Output of a DFT surrogate for real and hypothetical materials (not simulated directly).

Compound, Method, Remark, Modulus of elasticity [GPa]
amorphous Nb38P37Si25 oxynitride with 50% N, ML-r2SCAN+rVV10, a learned potential made the glass, 122
amorphous Sn31Zn27Sb25In17 oxide, ML-r2SCAN+rVV10, a learned potential made the glass, 109
Ga2O3-Nb2O5-ZnO-In2O3 glass (molar ratio 27.3:24.2:43.8:4.7), ML-r2SCAN+rVV10, a learned potential made the glass, 87
Ni61B22Co17 glass, ML-r2SCAN meta-GGA, a learned potential made the glass; the modulus is about 15% above a fully relaxed glass's, 145
amorphous Ti71Al15La14 oxide, ML-r2SCAN+rVV10, a learned potential made the glass, 119
Fe63Co18B13Al6 glass, ML-r2SCAN meta-GGA, a learned potential made the glass; the modulus is about 15% above a fully relaxed glass's, 159
Al0.73Si0.22Zr0.05O0.92N0.48 glass, ML-r2SCAN+rVV10, a learned potential made the glass, 174
amorphous Sb78Ga11Mg11 oxide, ML-r2SCAN+rVV10, a learned potential made the glass, 91
HfO2-SiO2-ZrO2 glass (molar ratio 68:24:8), ML-r2SCAN+rVV10, a learned potential made the glass, 124
Se49Te33Sb18 glass, ML-r2SCAN+rVV10, a learned potential made the glass, 18.6
SiO2-TiO2-Al2O3 glass (molar ratio 87.8:10.2:2), ML-r2SCAN+rVV10, a learned potential made the glass, 65
Co71B17Si12 glass, ML-r2SCAN meta-GGA, a learned potential made the glass; the modulus is about 15% above a fully relaxed glass's, 183
Al2O3-ZrO2-B2O3 glass (molar ratio 50.4:45:4.7), ML-r2SCAN+rVV10, a learned potential made the glass, 144
B26H64N10 glass (mass density 2.769 g cm⁻³), ML-r2SCAN+rVV10, a learned potential made the glass, 440
Hf0.89La0.11O1.01N0.62 glass, ML-r2SCAN+rVV10, a learned potential made the glass, 149
Ni51P25Nb24 glass, ML-r2SCAN meta-GGA, a learned potential made the glass; the modulus is about 15% above a fully relaxed glass's, 154
SnO2-In2O3-WO3 glass (molar ratio 80.9:12.4:6.7), ML-r2SCAN+rVV10, a learned potential made the glass, 119
amorphous Ta85Sc15 oxide, ML-r2SCAN+rVV10, a learned potential made the glass, 95
amorphous Ta44Al31Sn18Si7 oxide, ML-r2SCAN+rVV10, a learned potential made the glass, 108
W74B16Hf10 glass, ML-r2SCAN meta-GGA, a learned potential made the glass; the modulus is about 15% above a fully relaxed glass's, 227
amorphous Ga47Bi38S15 oxide, ML-r2SCAN+rVV10, a learned potential made the glass, 57
ZrO2-Al2O3-HfO2 glass (molar ratio 59.3:23.5:17.3), ML-r2SCAN+rVV10, a learned potential made the glass, 146
amorphous Al81Hf12Mo7 oxide, ML-r2SCAN+rVV10, a learned potential made the glass, 154
ZnO-TeO2-In2O3 glass (molar ratio 46.4:43.1:10.5), ML-r2SCAN+rVV10, a learned potential made the glass, 63
amorphous Al41Hf31Y28 oxide, ML-r2SCAN+rVV10, a learned potential made the glass, 136
Ge40Lu28S26Sn6 glass, ML-r2SCAN+rVV10, a learned potential made the glass, 67
Nb2O5-B2O3-P2O5 glass (molar ratio 54:34:12), ML-r2SCAN+rVV10, a learned potential made the glass, 56
SiO2-La2O3 glass (molar ratio 71.8:28.2), ML-r2SCAN+rVV10, a learned potential made the glass, 75
Ni56B26W18 glass, ML-r2SCAN meta-GGA, a learned potential made the glass; the modulus is about 15% above a fully relaxed glass's, 181
Al2O3-HfO2-GeO2 glass (molar ratio 53.8:23.1:23.1), ML-r2SCAN+rVV10, a learned potential made the glass, 147
Si41Se41S18 glass, ML-r2SCAN+rVV10, a learned potential made the glass, 19.6
S37Te33Ge17Sb13 glass, ML-r2SCAN+rVV10, a learned potential made the glass, 18.6